Compound  Space group  Theory  Remark  Result
Fe3Rh4In  P4/mmm  ML-r2SCAN  -  plasma energy ħω_p 4.4 eV
glassy silicon-arsenic-tellurium-selenium (16 at.% Si, 20 at.% As, 27 at.% Te and 37 at.% Se)  -  ML-r2SCAN+D3  a learned potential made the glass  energy of formation per atom -0.1 eV/atom
WZrK$_2$O$_6$  Fm$\bar{3}$m  ML-r2SCAN  -  clamped-ion permittivity ε$_∞$ computed with the r2SCAN functional 5.0
glassy Y-Hf-Ti-O (cation ratio Y:Hf:Ti = 74:16:10)  -  ML-r2SCAN+rVV10  a learned potential made the glass  Young's modulus E 121 GPa